A fitted model's guesses for real and hypothetical materials (not calculations):

formula; symmetry; case; functional; remark; result
TeSe2; R-3m; Al atom occupying a Te lattice site (AlTe), at the chemical potential limit most favorable to the defect; ML-r2SCAN+rVV10 with HSE06 band edges; further charges may be stable; formation energy with Fermi level in mid gap 0.18 eV
Ba2LaPaO6; P21/c; Ti on Pa's site, in the growth that favours it most; ML-r2SCAN with HSE06 band edges; further charges may be stable; formation energy with Fermi level in mid gap 0.72 eV
Cu2In2Se3S; C2; vacant In site (VIn), at the chemical potential limit most favorable to the defect; ML-r2SCAN+rVV10 with HSE06 band edges; further charges may be stable; formation energy with Fermi level in mid gap 2.11 eV
Y2TeO6; P2_12_12_1; Br atom occupying an O lattice site (BrO), at the chemical potential limit most favorable to the defect; ML-r2SCAN with HSE06 band edges; further charges may be stable; formation energy with Fermi level in mid gap 2.03 eV
Au4SiSe4; Pban; As atom occupying a Se lattice site (AsSe); an ML model of the study of a defect (r2SCAN, against HSE06's band edges); further charges may be stable; defect's formation energy in mid-gap, under the growth that favours it 0.85 eV
CaSc2O4; Fd-3m; interstitial O (O_i), at the chemical potential limit most favorable to the defect; ML-r2SCAN with HSE06 band edges; further charges may be stable; formation energy with Fermi level in mid gap 1.75 eV
Bi4As2S3; P-3m1; interstitial H atom (H_i); an ML model of the study of a defect (r2SCAN+rVV10, against HSE06's band edges); further charges may be stable; defect's formation energy in mid-gap, under the growth that favours it 0.52 eV
wurtz-stannite Ag2CdSiS4; -; Bi atom occupying a S lattice site (BiS), at the chemical potential limit most favorable to the defect; ML-r2SCAN with HSE06 band edges; further charges may be stable; formation energy with Fermi level in mid gap 2.00 eV